Surrogate-model predictions for materials that may not exist (not simulated directly).

Calculations on amorphous SiMgON (27 at.% Si, 13.9 at.% Mg, 41.4 at.% O and 17.7 at.% N) with ML-r2SCAN meta-GGA (remark: a learned potential made the glass) yield an estimated band gap including tail states of 3.4 eV. Calculations on amorphous silicon tantalum yttrium titanium oxide (Ta/(Si+Ta+Y+Ti) = 0.31, Y/(Si+Ta+Y+Ti) = 0.17, Ti/(Si+Ta+Y+Ti) = 0.12) with ML-r2SCAN meta-GGA (remark: a learned potential made the glass) yield an estimated band gap including tail states of 3.5 eV. Calculations on amorphous Al66La22Sb12 oxide with ML-r2SCAN meta-GGA (remark: a learned potential made the glass) yield an estimated band gap including tail states of 3.7 eV. Calculations on amorphous Si76Sc13Ti7Ta4 oxide with ML-HSE06 hybrid DFT (remark: a learned potential made the glass) yield an estimated band gap including tail states of 5.0 eV. With ML-HSE06 hybrid DFT, we obtain for amorphous Si39Ca32Y29 oxide (remark: a learned potential made the glass) an estimated band gap including tail states of 5.4 eV. With ML-HSE06 hybrid DFT, we obtain for amorphous Se-Te-Ta (31 at.% Te and 17 at.% Ta, balance Se) (remark: a learned potential made the glass) an estimated band gap (tail states excluded) of 1.6 eV. With ML-r²SCAN+D3, we obtain for amorphous Ge-Sb (35 at.% Sb, balance Ge) (remark: a learned potential made the glass) an estimated band gap (tail states excluded) of 1.1 eV. With ML-r²SCAN+D3, we obtain for amorphous S-Si-Ge-As (27 at.% Si, 14 at.% Ge and 13 at.% As, balance S) (remark: a learned potential made the glass) an estimated band gap (tail states excluded) of 2.0 eV. With ML-r2SCAN meta-GGA, we obtain for amorphous silicon tantalum aluminum oxide (Ta/(Si+Ta+Al) = 0.35, Al/(Si+Ta+Al) = 0.02) (remark: a learned potential made the glass) an estimated band gap including tail states of 4.0 eV. With ML-r²SCAN+D3, we obtain for amorphous As-S-Ge-Si-Se (28 at.% S, 25 at.% Ge, 11 at.% Si and 8 at.% Se, balance As) (remark: a learned potential made the glass) an estimated band gap (tail states excluded) of 1.6 eV. With ML-r²SCAN+D3, we obtain for amorphous As-S-In (34 at.% S and 9 at.% In, balance As) (remark: a learned potential made the glass) an estimated band gap (tail states excluded) of 1.5 eV. With ML-HSE06 hybrid DFT, we obtain for amorphous AsSe (atomic ratio As:Se = 30:70) (remark: a learned potential made the glass) an estimated band gap (tail states excluded) of 2.2 eV. Calculations on amorphous Te-Si-S-Sb-As (17 at.% Si, 17 at.% S, 12 at.% Sb and 11 at.% As, balance Te) with ML-r²SCAN+D3 (remark: a learned potential made the glass) yield an estimated band gap (tail states excluded) of 1.4 eV. With ML-r²SCAN+D3, we obtain for amorphous S-Ge-As (31 at.% Ge and 27 at.% As, balance S) (remark: a learned potential made the glass) an estimated band gap (tail states excluded) of 1.6 eV. Calculations on amorphous Sb24Ga14As12Te50 with ML-r²SCAN+D3 (remark: a learned potential made the glass) yield an estimated band gap (tail states excluded) of 1.1 eV. With ML-HSE06 hybrid DFT, we obtain for amorphous aluminum silicon titanium oxide (Si/(Al+Si+Ti) = 0.2, Ti/(Al+Si+Ti) = 0.06) (remark: a learned potential made the glass) an estimated band gap including tail states of 4.6 eV. Calculations on amorphous As63Si37 with ML-r²SCAN+D3 (remark: a learned potential made the glass) yield an estimated band gap (tail states excluded) of 1.6 eV. With ML-HSE06 hybrid DFT, we obtain for amorphous Si78Sr22 oxide (remark: a learned potential made the glass) an estimated band gap including tail states of 5.4 eV. With ML-r2SCAN meta-GGA, we obtain for amorphous SiTiON (29.9 at.% Si, 6.6 at.% Ti, 45.2 at.% O and 18.4 at.% N) (remark: a learned potential made the glass) an estimated band gap including tail states of 2.0 eV. Calculations on amorphous Mg63Si37 oxynitride with 36% N with ML-r2SCAN meta-GGA (remark: a learned potential made the glass) yield an estimated band gap including tail states of 2.9 eV. Calculations on amorphous Sb70La21Al9 oxide with ML-r2SCAN meta-GGA (remark: a learned potential made the glass) yield an estimated band gap including tail states of 2.8 eV. With ML-r²SCAN+D3, we obtain for amorphous S-Sb-Si-Se (28 at.% Sb, 18 at.% Si and 9 at.% Se, balance S) (remark: a learned potential made the glass) an estimated band gap (tail states excluded) of 1.9 eV. Calculations on amorphous Mg66Si34 oxynitride with 28% N with ML-r2SCAN meta-GGA (remark: a learned potential made the glass) yield an estimated band gap including tail states of 3.0 eV. Calculations on amorphous Te-S-Ge (23 at.% S and 16 at.% Ge, balance Te) with ML-r²SCAN+D3 (remark: a learned potential made the glass) yield an estimated band gap (tail states excluded) of 1.1 eV.